Within ML-r2SCAN+rVV10 with HSE06 band edges, a substitutional nickel impurity at the cadmium site (NiCd) in cubic CdTe in F-43m, cubic (in the growth regime where the defect forms most readily) (remark: further charges may be stable) is found to have a formation energy with Fermi level in mid gap of 0.79 eV.

Within ML-r2SCAN with HSE06 band edges, In on Cd's site in CdZnSe2 in I-42d (in the growth that favours it most) (remark: further charges may be stable) is found to have a formation energy with Fermi level in mid gap of -0.29 eV.

Within ML-r2SCAN with HSE06 band edges, O vacancy in BiSbO2S in P21/m (in the growth that favours it most) (remark: further charges may be stable) is found to have a formation energy with Fermi level in mid gap of 0.73 eV.

Within ML-r2SCAN+rVV10 with HSE06 band edges, a substitutional strontium impurity at the silver site (SrAg) in monoclinic Ag2CdGeTe2Se2 in C2, monoclinic (in the growth regime where the defect forms most readily) (remark: further charges may be stable) is found to have a formation energy with Fermi level in mid gap of 1.46 eV.

Within ML-r2SCAN with HSE06 band edges, Sc vacancy in Sc3AlO6 in R-3 (in the growth that favours it most) (remark: further charges may be stable) is found to have a formation energy with Fermi level in mid gap of 1.56 eV.

Within ML-r2SCAN with HSE06 band edges, a substitutional sulfur impurity at the carbon site (SC) in tetragonal TaCO4 in P4_2/mnm, tetragonal (in the growth regime where the defect forms most readily) (remark: further charges may be stable) is found to have a formation energy with Fermi level in mid gap of 1.46 eV.

An interstitial sodium atom (Na_i) in cubic Sc2Si2O7 in Fd-3m, cubic was studied in an ML model of the study of a defect (r2SCAN, against HSE06's band edges, with one trapped carrier's self-interaction removed) (remark: further charges may be stable), where its defect's formation energy in mid-gap, under the growth that favours it equals 4.26 eV.

Within ML-r2SCAN with HSE06 band edges, a substitutional oxygen impurity at the phosphorus site (OP) in gamma-MnP4 (in the growth regime where the defect forms most readily) (remark: further charges may be stable) is found to have a formation energy with Fermi level in mid gap of 2.70 eV.

Sb vacancy in Ca2LuSbO6 in P21/c (in the growth that favours it most) was studied in ML-r2SCAN with HSE06 band edges (remark: further charges may be stable), where its formation energy with Fermi level in mid gap equals 6.01 eV.

Within an ML model of the study of a defect (r2SCAN+rVV10, against HSE06's band edges), an antimony antisite on the sulfur site (SbS) in orthorhombic BiCu2SbS4 in Pmc2_1, orthorhombic (remark: further charges may be stable) is found to have a defect's formation energy in mid-gap, under the growth that favours it of 1.16 eV.

A sulfur-site vacancy (VS) in triclinic Sb8Te9S3 in P-1, triclinic (in the growth regime where the defect forms most readily) was studied in ML-r2SCAN+rVV10 with HSE06 band edges (remark: further charges may be stable), where its formation energy with Fermi level in mid gap equals 0.80 eV.

Within ML-r2SCAN+rVV10 with HSE06 band edges, P on S's site in KCuFe2S4 in Cc (in the growth that favours it most) (remark: further charges may be stable) is found to have a formation energy with Fermi level in mid gap of 1.51 eV.

A phosphorus antisite on the aluminum site (PAl) in cubic In7AlP8 in F-43m, cubic (in the growth regime where the defect forms most readily) was studied in ML-r2SCAN with HSE06 band edges (remark: further charges may be stable), where its formation energy with Fermi level in mid gap equals 1.70 eV.

Hf on In's site in In3TbO6 in Cmc21 (in the growth that favours it most) was studied in ML-r2SCAN with HSE06 band edges (remark: further charges may be stable), where its formation energy with Fermi level in mid gap equals -1.29 eV.

A radium-site vacancy (VRa) in monoclinic Ra3Co2O7 in P2/c, monoclinic (in the growth regime where the defect forms most readily) was studied in ML-r2SCAN with HSE06 band edges (remark: further charges may be stable), where its formation energy with Fermi level in mid gap equals 3.03 eV.

Within ML-r2SCAN with HSE06 band edges, the oxygen self-interstitial (O_i) in orthorhombic LaGdO3 in Pnma, orthorhombic (in the growth regime where the defect forms most readily) (remark: further charges may be stable) is found to have a formation energy with Fermi level in mid gap of -0.20 eV.

Within an ML model of the study of a defect (r2SCAN+rVV10, against HSE06's band edges), a substitutional tin impurity at the selenium site (SnSe) in orthorhombic Cd4Se3S in Pmn2_1, orthorhombic (remark: further charges may be stable) is found to have a defect's formation energy in mid-gap, under the growth that favours it of 2.15 eV.

Ge on Mn's site in Mn3WN4 in I-42m (in the growth that favours it most) was studied in ML-r2SCAN with HSE06 band edges (remark: further charges may be stable), where its formation energy with Fermi level in mid gap equals 1.79 eV.

Within ML-r2SCAN with HSE06 band edges, F on S's site in NdPS in Pnma (in the growth that favours it most) (remark: further charges may be stable) is found to have a formation energy with Fermi level in mid gap of 0.46 eV.

Within ML-r2SCAN with HSE06 band edges, a substitutional chromium impurity at the barium site (CrBa) in cubic BaO in F-43m, cubic (in the growth regime where the defect forms most readily) (remark: further charges may be stable) is found to have a formation energy with Fermi level in mid gap of 1.32 eV.

Within ML-r2SCAN with HSE06 band edges, a thorium antisite on the nitrogen site (ThN) in monoclinic SrCrThN4 in P2_1/m, monoclinic (in the growth regime where the defect forms most readily) (remark: further charges may be stable) is found to have a formation energy with Fermi level in mid gap of 4.04 eV.

An interstitial hydrogen atom (H_i) in trigonal CaMg2Sb2 in P-3m1, trigonal (in the growth regime where the defect forms most readily) was studied in ML-r2SCAN+rVV10 with HSE06 band edges (remark: further charges may be stable), where its formation energy with Fermi level in mid gap equals 1.49 eV.

S vacancy in BaAuSF in Cmme (in the growth that favours it most) was studied in ML-r2SCAN with HSE06 band edges (remark: further charges may be stable), where its formation energy with Fermi level in mid gap equals 1.55 eV.

Cl on O's site in MgZn3O4 in Pmn21 (in the growth that favours it most) was studied in ML-r2SCAN with HSE06 band edges (remark: further charges may be stable), where its formation energy with Fermi level in mid gap equals -0.17 eV.

Within ML-r2SCAN with HSE06 band edges, a substitutional sodium impurity at the indium site (NaIn) in monoclinic BaIn2O4 in P2_1/c, monoclinic (in the growth regime where the defect forms most readily) (remark: further charges may be stable) is found to have a formation energy with Fermi level in mid gap of 1.71 eV.

Within ML-r2SCAN with HSE06 band edges, Bi on Ca's site in CaSnO3 in Pnma (in the growth that favours it most) (remark: further charges may be stable) is found to have a formation energy with Fermi level in mid gap of -0.81 eV.

A substitutional germanium impurity at the antimony site (GeSb) in rhombohedral Pr3Sb5O12 in R3c, rhombohedral was studied in an ML model of the study of a defect (r2SCAN, against HSE06's band edges) (remark: further charges may be stable), where its defect's formation energy in mid-gap, under the growth that favours it equals 1.18 eV.

A substitutional strontium impurity at the silver site (SrAg) in orthorhombic Ag2SO4 in Fddd, orthorhombic (in the growth regime where the defect forms most readily) was studied in ML-r2SCAN with HSE06 band edges (remark: further charges may be stable), where its formation energy with Fermi level in mid gap equals 1.28 eV.

Within ML-r2SCAN with HSE06 band edges, a substitutional titanium impurity at the tantalum site (TiTa) in Aurivillius-phase CaBi2Ta2O9 in Cmc2_1, orthorhombic (in the growth regime where the defect forms most readily) (remark: further charges may be stable) is found to have a formation energy with Fermi level in mid gap of 0.17 eV.

B vacancy in NiBO2 in I-42d (in the growth that favours it most) was studied in ML-r2SCAN with HSE06 band edges (remark: further charges may be stable), where its formation energy with Fermi level in mid gap equals 0.29 eV.

A sulfur-site vacancy (VS) in rhombohedral TiS2 in R-3m, rhombohedral (in the growth regime where the defect forms most readily) was studied in ML-r2SCAN+rVV10 with HSE06 band edges (remark: further charges may be stable), where its formation energy with Fermi level in mid gap equals 1.25 eV.

Within ML-r2SCAN with HSE06 band edges, a substitutional lithium impurity at the magnesium site (LiMg) in orthorhombic MgZr2O5 in Cmcm, orthorhombic (in the growth regime where the defect forms most readily) (remark: further charges may be stable) is found to have a formation energy with Fermi level in mid gap of 0.22 eV.